Surrogate-model predictions

Na(110) on a Si3N4(10−10) (β-silicon nitride type) substrate; ML-r²SCAN+rVV10 (remark: this method failed its lab check); work of separation: 1.21 J/m²